According to ML-r2SCAN, Bi4F3K3S9Y2 (#160) has an electron effective mass m* of 0.38 mₑ.

At the ML-r2SCAN level, an isolated Cr impurity in zirconium (#194) shows an impurity solution energy relative to its pure element of 0.77 eV.